# A fitted model's guesses for real and hypothetical materials (not simulated directly)

When a-Zr–Si–N–H (19 at.% Zr, 49 at.% Si, 12 at.% N and 20 at.% H, mass density 1.971 g cm⁻³) is calculated with ML-r²SCAN (remark: a learned potential made the glass), the dielectric constant κ (static) is 14.8. We ran ML-r²SCAN on a-Zr-Si-O-N (cation ratio Zr:Si = 90:10, N/(N+O) = 0.48) (remark: a learned potential made the glass) and found that its dielectric constant κ (static) is 27.3. We ran ML-r²SCAN on a-HfYTaOx (Hf:Y:Ta = 65:19:16) (remark: a learned potential made the glass) and found that its dielectric constant κ (static) is 19.5. When a-In–Ge–As–S (6 at.% In, 27 at.% Ge, 14 at.% As and 53 at.% S) is calculated with ML-r²SCAN (remark: a learned potential made the glass), the dielectric constant κ (static) is 11.7. We ran ML-r²SCAN on a-Sr-Si-Zr-Y-O-N (cation ratio Sr:Si:Zr:Y = 41:39:12:8, N/(N+O) = 0.41) (remark: a learned potential made the glass) and found that its dielectric constant κ (static) is 13.2. We ran ML-r²SCAN on a-Ge–Sb–Se (26 at.% Ge, 11 at.% Sb and 63 at.% Se) (remark: a learned potential made the glass) and found that its dielectric constant κ (static) is 12.0. When amorphous Zr53Al26Y21 oxide is calculated with ML-r²SCAN (remark: a learned potential made the glass), the dielectric constant κ (static) is 19.0. We ran ML-r²SCAN on a-GeGaHfOx (Ge:Ga:Hf = 48:29:23) (remark: a learned potential made the glass) and found that its dielectric constant κ (static) is 10.6. We ran ML-r²SCAN on amorphous yttrium bismuth oxide (Y0.51Bi0.49O1.5) (remark: a learned potential made the glass) and found that its dielectric constant κ (static) is 21.0. We ran ML-r²SCAN on amorphous gallium boron oxide (Ga0.86B0.14O1.5) (remark: a learned potential made the glass) and found that its dielectric constant κ (static) is 10.2. When amorphous Nb73Si27 oxide is calculated with ML-r²SCAN (remark: a learned potential made the glass), the dielectric constant κ (static) is 15.0. We ran ML-r²SCAN on a-AlInSnGaOx (Al:In:Sn:Ga = 39:23:23:15) (remark: a learned potential made the glass) and found that its dielectric constant κ (static) is 12.2. When a-Ge–Si–Se (4 at.% Ge, 8 at.% Si and 88 at.% Se) is calculated with ML-r²SCAN (remark: a learned potential made the glass), the dielectric constant κ (static) is 7.44. When amorphous Si23Ga8Te69 is calculated with ML-r²SCAN (remark: a learned potential made the glass), the dielectric constant κ (static) is 12.8. When a-Si:H (28 at.% H, mass density 1.704 g cm⁻³) is calculated with ML-r²SCAN (remark: a learned potential made the glass), the dielectric constant κ (static) is 9.6. We ran ML-r²SCAN on amorphous B33Zr26Si23Hf18 oxide (remark: a learned potential made the glass) and found that its dielectric constant κ (static) is 9.8.